| crystal | theory | remark | work of separation [J/m²] |
|---|---|---|---|
| MgF2 (110) [P4_2/mnm] on TaO2 (110) [P4_2/mnm] | ML-r2SCAN+rVV10 | this method failed a lab check | 1.12 |
| Pna21 BeSiN2(010) on C2/c BiVO4(010) | ML-r2SCAN+rVV10 | this method failed a lab check | 2.40 |
| ScN (100) [Fm-3m] on CoF2 (100) [P4_2/mnm] | ML-r2SCAN+rVV10 | this method failed a lab check | 0.92 |
| Pd2Ge (10-11) [P-62m] on Nd2O2Se (01-11) [P-3m1] | ML-r2SCAN+rVV10 | this method failed a lab check | 1.15 |
| Cu3TaS4 (110) [P-43m] on BaZrO3 (110) [Pm-3m] | ML-r2SCAN+rVV10 | this method failed a lab check | 1.10 |
| Zr3O (0001) [R-3c] on InN (10-10) [P6_3mc] | ML-r2SCAN+rVV10 | this method failed a lab check | 4.07 |
| YPt2 (110) [Fd-3m] on SrSiO3 (11-1) [C2/c] | ML-r2SCAN+rVV10 | this method failed a lab check | 1.24 |
| PtO2 (100) [Pnnm] on Cu2WS4 (001) [I-42m] | ML-r2SCAN+rVV10 | this method failed a lab check | 0.62 |
| Pna21 ZnSiN2(010) on Cmc21 K2S3(010) | ML-r2SCAN+rVV10 | this method failed a lab check | 0.89 |
| RbYS2 (10-14) [R-3m] on Al2Ge2O7 (11-1) [C2/c] | ML-r2SCAN+rVV10 | this method failed a lab check | 0.77 |
| Fm-3m Mg2Sn(110) on Pmc21 AlInN2(010) [wurtzite (10-10)] | ML-r2SCAN+rVV10 | this method failed a lab check | 1.81 |
| TiSi2 (111) [Fddd] on Te2SO7 (010) [Pmn2_1] | ML-r2SCAN+rVV10 | this method failed a lab check | 0.25 |